Machine-learning estimates, not calculations

crystal; functional; remark; work of separation [J/m²]
film of rocksaline MgMoN2(10-12) on rhombohedral Al4C3(0001); ML-predicted r2SCAN+rVV10; -; 1.28
film of α-Al(110) on orthorhombic Ag2SO4(001); ML-predicted r2SCAN+rVV10; this method failed a lab check: work of separation; 1.89
Fm-3m ThSe(100) on Cmcm Sr3Sn2O7(100); ML-predicted r2SCAN+rVV10; this method failed a lab check: work of separation; 1.46
film of tetragonal Co2B(101) on cubic Ag2O(110); ML-predicted r2SCAN+rVV10; this method failed a lab check: work of separation; 2.51
Ru(0001) on B-ended MoB2(0001) (rhombohedral MoB2 structure); ML-predicted r2SCAN+rVV10; this method has passed no lab check, and failed one on pairs that react; 4.65
film of cubic Si(110) on cubic Xe(110); ML-predicted r2SCAN+rVV10; -; 0.17
film of tetragonal Ti4O5(101) on cubic AlP(111)A; ML-predicted r2SCAN+rVV10; this method failed a lab check: work of separation; 2.35
film of L12 HfIr3(100) on α-Al(110); ML-predicted r2SCAN+rVV10; -; 6.07
film of HfO2(011) (Pbca) on orthorhombic TlF(100); ML-predicted r2SCAN+rVV10; -; 0.64
film of fcc Pt(100) on SiO2(001) (P41212); ML-predicted r2SCAN+rVV10; this method failed a lab check: work of separation; 1.72
film of tetragonal Y2BiO2(001) on face-centered cubic Ag(111); ML-predicted r2SCAN+rVV10; -; 2.39
film of rhombohedral RbTmS2(0001) on trigonal SnSe2(0001); ML-predicted r2SCAN+rVV10; -; 0.39
Im-3m Li(110) on Fm-3m PbS(100); ML-predicted r2SCAN+rVV10; this method failed a lab check: work of separation; 1.42
film of orthorhombic BaTiO3(100) on cubic PbS(100); ML-predicted r2SCAN+rVV10; -; 1.45
Pm-3m TiRu(100) on P41212 Ti5Si4(001); ML-predicted r2SCAN+rVV10; -; 5.22
film of hexagonal Ta4AlC3(0001) on tetragonal CdGeAs2(100); ML-predicted r2SCAN+rVV10; this method failed a lab check: work of separation; 2.97